## Zr2Ni contact to diamond(111)
ML-r2SCAN with HSE06 band edges results
remark: this method failed a lab check
Schottky barrier height for electrons: 4.07 eV